Approximate values: calculated results with some random noise added.

If you need the unrelaxed W_sep for the amorphous ZrO₂/crystalline W₃Os interface (remark: a learned potential made the glass), approximate DFT-r2SCAN gives about 2.78 J/m².
The approximate DFT-r2SCAN functional places the unrelaxed W_sep for crystalline Re3Zn on amorphous HfO2 with 2 O/nm² between them (remark: a learned potential made the glass) at 1.76 J/m².
For monolayer SnS2 on W(110) (remark: the sheet didn't stay whole), approximate r2SCAN+rVV10 gives the unrelaxed work of adhesion as about 6.97 J/m².
For the amorphous HfO₂/crystalline Ti interface (remark: a learned potential made the glass), the unrelaxed W_sep expected from approximate DFT-r2SCAN is about 4.76 J/m².
The approximate DFT-r2SCAN number for the unrelaxed W_sep of the amorphous HfO₂/crystalline AlOs interface, with 7 interfacial O atoms per nm² (remark: a learned potential made the glass) is about 3.2 J/m².
Using approximate DFT-r2SCAN, we find that the unrelaxed W_sep for the amorphous SiO₂/RuZr interface (remark: a learned potential made the glass) is about 1.88 J/m².
Based on approximate r2SCAN+rVV10, the unrelaxed work of adhesion for monolayer MoS2 on PtTe is estimated at about 0.55 J/m².
The approximate DFT-r2SCAN number for the unrelaxed W_sep of the amorphous SiO₂/Ir₃W interface (remark: a learned potential made the glass) is 0.52 J/m².
Evaluating the unrelaxed W_sep for the amorphous Al₂O₃/Mn₃Al interface (remark: a learned potential made the glass) with approximate DFT-r2SCAN gives about 2.06 J/m².
